Surrogate-model predictions

TiSi<sub>2</sub>(001) (Fddd)/cubic DyH<sub>2</sub>(111) stack
functional: ML-r²SCAN+rVV10
work of separation: 2.1 J/m²